Rough figures, taken from calculations and perturbed at random

1. GaAs, Si–vacancy complex (Si_Ga–V_As): approximate HSE06 hybrid DFT (remark: Si_Ga–v_As can rearrange into a lower defect; v_As can rearrange into a lower defect) complex binding energy for EF at the VBM (positive means attraction) -0.24 eV
2. alpha-Al₂O₃, C–H complex (C_O–Hᵢ): approximate HSE06 hybrid DFT complex binding energy for (C_O–Hᵢ)[0] from C_O[1−] + Hᵢ[1+] (positive means attraction) 2.89 eV